Compound; Space group; Method; vt [km s⁻¹]
Pd2S; Pnma, #62; ML-r2SCAN; 1.65